Surrogate-model predictions

* ceria (CeO2) (space group Fm-3m), Zn on the Ce site paired with a H interstitial: estimated HSE06 fixed-charge binding energy (q = 0) 0.99 eV
* 4H-SiC, single Ge atom replacing Si directly beside the Ag_C substitutional defect: estimated HSE06 reaction energy gain for Ag_C(-3) + Ge_Si(0) → Ag_C–Ge_Si(-3) -0.06 eV
* quartz-type GeO2, C_Ge-F_O complex: ML-predicted HSE06 binding energy when E_F lies at mid-gap 1.41 eV
* silicon, complex of Te on the Si site and an extra, interstitial Cu atom: ML-predicted HSE06 binding energy, neutral complex from neutral partners 0.61 eV
* low quartz (SiO2), complex of strontium substituting for silicon and a lithium interstitial: ML-HSE06 association energy for Sr_Si(-1) + Li_i(+1) → Sr_Si–Li_i(0) 2.01 eV
* fluorite CaF2, Mo_Ca-S_F complex: ML-HSE06 neutral-state association energy 3.44 eV
* hafnon, HfSiO4, Ni_Hf-Na_i complex: ML-estimated HSE06 binding energy (positive if they attract) (Fermi level at the conduction band's bottom) 0.43 eV
* wurtzite AlN, first-neighbour pair formed by Cl substituting for N and Y substituting for Al: surrogate HSE06 binding energy with the Fermi level at the conduction band's bottom 0.4 eV
* beta-Si3N4 (space group P63/m), nearest-neighbor pair of a missing nitrogen atom and substitutional hafnium on the silicon sublattice: ML-estimated HSE06 binding energy (positive if they attract) (between neutral defects) 1.78 eV
* monoclinic HfO2 (space group P21/c), Sc at a site normally held by Hf and Si substituting for Hf side by side: ML-estimated HSE06 binding energy for E_F pinned at the host's own trapped hole's level 0.48 eV
* zircon-type ZrSiO4, La_Zr-Ta_Si pair: ML-HSE06 Fermi-level-dependent binding energy at mid-gap 0.43 eV
* 2H-WSe2, nearest-neighbour configuration of B at a site normally held by W and Cl substituting for Se: ML-estimated HSE06 charge-neutral pair binding energy 2 eV